This document contains no calculations or measurements, only machine-learned estimates of what each named method would give. Some random noise has been added.

With exchange and correlation described by ML-predicted r2SCAN, the dopant segregation energy (best interface site relative to the semiconductor interior, negative if the interface is preferred) for a substitutional Al atom located at the SiGe(110)/YSb boundary (remark: an idealized interface) is -0.1 eV.
With exchange and correlation described by ML-predicted r2SCAN, the bulk-to-interface segregation energy for the Zr_i defect at the interface between PdSi and Ge(001) (remark: an idealized interface) is -2.8 eV.
Within ML-predicted r2SCAN, the best-site segregation energy for B on a host lattice site at the boundary between Si(001) and a film of TiNi2Ga (remark: an idealized interface) comes to about -1.3 eV.
The interface segregation energy (referenced to the dopant inside the semiconductor, negative if the best interface site attracts it) for the Na interstitial placed at the Ni4B3-on-Si(001) interface (remark: an idealized interface), according to ML-predicted r2SCAN, is -2.25 eV.
Modelling an interstitial Cl atom at the junction of VPd3 (relaxed from COD 2311010) and SiGe(001) (remark: an idealized interface) with ML-predicted r2SCAN, one finds that the segregation energy (energy change on moving the dopant from inside the semiconductor to its most stable interface site) is -2.3 eV.
With ML-predicted r2SCAN, the interfacial dopant segregation energy for an interface between AuCu (relaxed from COD 9004223) and SiGe(110) containing an extra Ti atom between lattice sites (remark: an idealized interface) is -2.2 eV.
